Machine-learning estimates for materials that may not exist (not first-principles results).

With ML-r²SCAN+rVV10, we obtain for R3̄c InBO₃(101̄1) with a Fm3̄m ZrN(100) overlayer a shortest distance across of 2.1 Å.
Calculations on Pnma Ca₂GeO₄(101) with a Pm3̄m NbRh₃(100) overlayer with ML-r²SCAN+rVV10 yield a shortest distance across of 2.0 Å.
With ML-r²SCAN+rVV10, we obtain for F4̄3m ErNiSb(100) with a Cmcm ScSi(111) overlayer a shortest distance across of 2.2 Å.
With ML-r²SCAN+rVV10, we obtain for Fd3̄m Si(110) with a P6/mmm YCu₅(101̄0) overlayer a shortest distance across of 2.3 Å.
With ML-r²SCAN+rVV10, we obtain for Fm-3m Al(111) on I-4 Cu2ZnGeTe4(001) a shortest distance across of 2.5 Å.
With ML-r²SCAN+rVV10, we obtain for P-3m1 MgI2(0001) on I-42d ZnGeP2(110) a shortest distance across of 3.7 Å.
Calculations on F4̄3m SiC(111)A with a P6₃/mmc MoSe₂(0001) overlayer, fit 3 with ML-r²SCAN+rVV10 yield a shortest distance across of 2.6 Å.
Calculations on Fm3̄m Cs₂SnCl₆(111) with a C2/c SrGa₄O₇(100) overlayer with ML-r²SCAN+rVV10 yield a shortest distance across of 2.4 Å.
Calculations on R3m InSe(0001) on Pbcn MgNb2O6(100) with ML-r²SCAN+rVV10 yield a shortest distance across of 2.9 Å.
Calculations on P4₂/n Nb₃Si(100) with a Pnma Ni₂Ge(001) overlayer with ML-r²SCAN+rVV10 yield a shortest distance across of 2.3 Å.
Calculations on Fm3̄m CoO(100) with a C2/c Ta₂O₅(100) overlayer with ML-r²SCAN+rVV10 yield a shortest distance across of 2.0 Å.
Calculations on P63/mmc SrCuAs(10-10) on Fm-3m SrS(100), fit 2 with ML-r²SCAN+rVV10 yield a shortest distance across of 2.3 Å.
Calculations on P3̄m1 Tm₂O₂S(0001) with a R3̄c GaF₃(011̄2) overlayer with ML-r²SCAN+rVV10 yield a shortest distance across of 1.9 Å.
With ML-r²SCAN+rVV10, we obtain for Pm3̄m K₃AuO(110) with a P2₁/c Co₂Al₉(001) overlayer a shortest distance across of 1.7 Å.
With ML-r²SCAN+rVV10, we obtain for C2/c Ta₂O₅(001) with a R3̄m SrCN₂(011̄2) overlayer a shortest distance across of 2.1 Å.
With ML-r²SCAN+rVV10, we obtain for Cmcm TaB(001) with a Pbcn Mo₂C(010) overlayer, fit 3 a shortest distance across of 2.0 Å.